{"compound": "RbPuGeTe6Mo2Se", "space_group": "I-4", "method": "ML-r2SCAN+rVV10", "shear modulus [GPa]": 14.5}
{"compound": "BaGe2O6", "space_group": "C2/m", "method": "ML-r2SCAN+U and HSE06", "static dielectric constant": 10.3}
{"compound": "amorphous Sr-Si-Mg-O-N (cation ratio Sr:Si:Mg = 52:33:15, N/(N+O) = 0.11)", "method": "an ML model of a learned potential", "density [g/cm³]": 3.79}
{"compound": "(010) NiPdF4 surface", "space_group": "Pmn2_1, orthorhombic", "system": "from the bulk band edges", "method": "ML-r2SCAN+U", "ionization potential [eV]": 7.63}
{"compound": "(021) Sr2HgAs2 surface", "space_group": "Cmc2_1, orthorhombic", "method": "ML-r2SCAN", "surface energy [J/m2]": 0.65}
{"compound": "InI (111) deposited on FeSi (100), fit 2", "method": "ML-r2SCAN+rVV10 with HSE06 band edges", "valence offset (film less substrate) [eV]": 0.25}
{"compound": "aluminum monophosphide", "space_group": "F-43m, cubic", "system": "Ni on the Al site (Ni_{Al})", "method": "an ML model of the study of a defect (r2SCAN, against HSE06's band edges, with one trapped carrier's self-interaction removed)", "remark": "further charges may be stable", "defect's formation energy in mid-gap, under the growth that favours it [eV]": 1.88}
{"compound": "amorphous BiSrOx (Bi:Sr = 75:25)", "method": "ML-r2SCAN+rVV10", "remark": "a learned potential made the glass", "Young's modulus [GPa]": 37.9}
{"compound": "Ce(111) on SiO2(111) (α-cristobalite structure)", "method": "ML-r2SCAN+rVV10", "remark": "this method failed a lab check", "work of separation [J/m²]": 1.56}
{"compound": "film of hexagonal MoS2 (0001) on AgTaF6 (001)", "method": "ML-r2SCAN+rVV10", "remark": "this method failed a lab check", "work of separation [J/m²]": 0.35}
{"compound": "crystalline TiN/HfSiO4, with 2 O/nm² at the interface", "method": "ML-r2SCAN", "remark": "a learned potential made the glass", "unrelaxed work of separation [J/m²]": 2.12}
{"compound": "(11-20) LiAlP2Se6 surface", "space_group": "P-31c, trigonal", "method": "ML-r2SCAN", "surface energy [J/m2]": 0.29}
{"compound": "Al0.8Si0.2O0.97N0.42/Si interface", "method": "ML-r2SCAN with hybrid band edges", "remark": "a learned potential made the glass; this method failed a lab check", "electron barrier [eV]": 1.40}
{"compound": "CaY3Pt2", "space_group": "Pmc21", "system": "(100) surface", "method": "ML-r2SCAN", "adsorption energy of H by r2SCAN [eV]": -0.94}
{"compound": "cobalt(III) phosphate", "space_group": "P2_1/c, monoclinic", "system": "In on the Co site (In_{Co})", "method": "ML-r2SCAN with HSE06 band edges", "remark": "further charges may be stable", "transition level above valence band (+1/0) [eV]": 1.93}
{"compound": "amorphous Si39Hf37Ta24 oxide", "method": "ML-r2SCAN with HSE06's shift", "remark": "a learned potential made the glass; this method failed a lab check", "estimated Tauc gap [eV]": 5.19}
{"compound": "junction between Ba0.5Pb0.5Hf0.5Sn0.5O3 and PbSnO3 on Ba0.5Sr0.5HfO3(001)", "method": "an ML model of a dielectric-dependent hybrid with spin–orbit coupling", "remark": "this method failed a lab check", "electron barrier from the first layer into the second [eV]": -1.36}
{"compound": "Zr0.6Dy0.4O1.8/GaN interface", "method": "ML-r2SCAN with hybrid band edges", "remark": "a learned potential made the glass; this method failed a lab check; 4f levels left out", "electron barrier [eV]": 1.44}
{"compound": "ZnCd3Si2Sn2P8", "space_group": "I-4, tetragonal", "method": "ML-r2SCAN and r2SCAN+rVV10", "static dielectric constant": 12.4}
{"compound": "(100) C20H20N2O8Zn surface", "space_group": "P-1, triclinic", "method": "ML-r2SCAN+rVV10", "surface energy [J/m2]": 0.20}
{"compound": "bilayer of Fe2PSe2", "method": "ML-r2SCAN+rVV10", "remark": "this method failed a lab check", "work of separation [J/m²]": 0.374}
{"compound": "(010) Be2Cd2TeSe3O4 surface", "space_group": "P2_1/c, monoclinic", "method": "an ML model of the study of adsorption in HSE06 (starting from r2SCAN's structures)", "adsorption energy of S by HSE06 [eV]": 0.61}
{"compound": "(021) Sr3ZnGa surface", "space_group": "Cmcm, orthorhombic", "method": "ML-r2SCAN", "adsorption energy of OOH by r2SCAN [eV]": 1.10}
{"compound": "RaMnO2", "space_group": "P3121", "system": "at 300 K", "method": "ML-r2SCAN+U", "isotopically pure lattice thermal conductivity [W/(m K)]": 2.57}